Rb2NaCoF6 (#71)
functional: ML-r2SCAN+U and HSE06
static dielectric constant: 6.4

Zn6In2Ga4S15 (Cc)
functional: ML-r2SCAN
static dielectric constant: 9

Sr4Ti11O26 (#1)
functional: ML-r2SCAN
static dielectric constant: 41

Ga8Te3Se6S2O (#9)
functional: ML-r2SCAN and r2SCAN+rVV10
static dielectric constant: 11

CuSb2F12 (#2)
functional: ML-r2SCAN+rVV10 and HSE06
static dielectric constant: 4.6

Lu3AlO6 (#148)
functional: ML-r2SCAN
static dielectric constant: 12

CuScS2 (#122)
functional: ML-r2SCAN
static dielectric constant: 10

Cs3NbO4 (#173)
functional: ML-r2SCAN
static dielectric constant: 8

NaPrO2 (R-3m)
functional: ML-r2SCAN
static dielectric constant: 18

Be3Sn3Te4O2 (I4/m)
functional: ML-r2SCANh
static dielectric constant: 37

K2NiNp3O12 (P-1)
functional: ML-r2SCAN+U and HSE06
static dielectric constant: 11

Ca2PaN3 (#71)
functional: ML-r2SCAN
static dielectric constant: 38

Cs2KY3O6 (#166)
functional: ML-r2SCAN and HSE06
static dielectric constant: 15

Cd3Sb2O6 (#55)
functional: ML-r2SCAN and HSE06
static dielectric constant: 11

In2Bi9Sb3Se18S3 (#20)
functional: ML-r2SCAN and r2SCAN+rVV10
static dielectric constant: 64

SnReCl6 (#148)
functional: ML-r2SCAN+U, with HSE06's ε∞
static dielectric constant: 13

Bi2Te3 (R-3m)
functional: ML-r2SCANh
static dielectric constant: 72

Ca2Hf7O16 (#148)
functional: ML-PBE0
static dielectric constant: 18

ScSiO3H (#190)
functional: ML-r2SCAN
static dielectric constant: 9

CsBeP (#129)
functional: ML-r2SCAN
static dielectric constant: 12

SrNb2Br2O11 (P21212)
functional: ML-r2SCAN
static dielectric constant: 18

Ba6P2S3 (P-3m1)
functional: ML-r2SCAN+rVV10
static dielectric constant: 18

RbTiFe2F12 (#65)
functional: ML-r2SCAN+U and HSE06
static dielectric constant: 8

Rb5Ta5Cl6F9 (#12)
functional: ML-r2SCAN+U and HSE06
static dielectric constant: 6.2

Sr2P2Te6 (#20)
functional: ML-r2SCAN
static dielectric constant: 15

Fe7Ti5O18 (#1)
functional: ML-r2SCAN+U+rVV10, with HSE06's ε∞
static dielectric constant: 22

Ca3CdTa2O9 (#164)
functional: ML-r2SCANh
static dielectric constant: 48

Sr6(BP4O16)(PO4) (#120)
functional: ML-r2SCAN
static dielectric constant: 10

ZnIn3AsTe4 (P1)
functional: ML-r2SCAN and r2SCAN+rVV10
static dielectric constant: 12

BiNb3O6 (#193)
functional: ML-r2SCANh
static dielectric constant: 22

TiNi2TePdO9 (#12)
functional: ML-r2SCAN+U and HSE06
static dielectric constant: 15

WTeO6 (#38)
functional: ML-r2SCAN
static dielectric constant: 28